Neural-network predictions for materials that may not exist

* Sc2GeO5(10-2) surface (P2_1/c, No. 14): ML-r²SCAN ionization potential (IP) 7.2 eV
* RbH(100)/BaO(100) stack: ML-r2SCAN+rVV10 (remark: this method failed a lab check) ideal work of separation (W_sep) 0.4 J/m^2
* GaAs1−xSbx (x = 0.5)/Ge1−xSnx (x = 0.125) interface, (110) orientation, at the in-plane lattice constant of GaAs: ML-HSE06 + spin-orbit coupling (remark: this method failed a lab check) valence band offset (first layer relative to the second layer) -0.2 eV
* Cmcm V2B3(010) on I4/mmm Cs2HgO2(001): ML-r2SCAN+rVV10 with HSE06 band edges (remark: this method failed a lab check) n-type SBH 0.8 eV
* Mo-ended Mo3Si(110) (A15 structure) covered by Rh(001): ML-r2SCAN+rVV10 (remark: this method failed a lab check) separation work 5.5 J/m^2
* Na2IrF6 (P-31m): ML-r²SCAN modulus of rigidity 18 GPa
* ordered K0.5Na0.5YZrO4 (P-42_1m, No. 113): ML-HSE06 estimated electronic band gap 5.0 eV
* Al10MgNa2O16F2(21-30) surface (P3m1, No. 156), from the bulk band edges: ML-HSE06 ionization potential (IP) 7.7 eV